These calculated values have been blurred a little, so none is exact

[approximate hybrid DFT (HSE06)] 4H-SiC (space group P63mc), C on Si's site next to a vacancy of Si (remark: C_Si–v_Si can rearrange into a lower defect): (3-/2-) defect level above the top of the valence band = 2.63 eV
[approximate DFT (r2SCAN)] orthorhombic NiSi, interstitial O (O_i) diffusion: migration energy barrier along the [0 1 0] direction = 0.69 eV
[approximate hybrid DFT (HSE06)] baddeleyite (ZrO2), Ca–Sr defect pair (Ca_Zr–Sr_Zr) (remark: the host may rearrange around Ca_Zr–Sr_Zr(+1); a lower state of Ca_Zr–Sr_Zr(+1) may be missing; the host may rearrange around Ca_Zr(0); the host may rearrange around Sr_Zr(0)): association energy for Ca_Zr^{0} + Sr_Zr^{0} + h⁺ ⇌ (Ca_Zr-Sr_Zr)^{+} (energy cost of separating the pair) = 1.93 eV
[approximate hybrid DFT (HSE06)] wurtzite GaN (space group P63mc), C on N's site next to Mg on Ga's site: association energy for C_N^{0} + Mg_Ga^{-} ⇌ (C_N-Mg_Ga)^{-} (energy cost of separating the pair) = 0.51 eV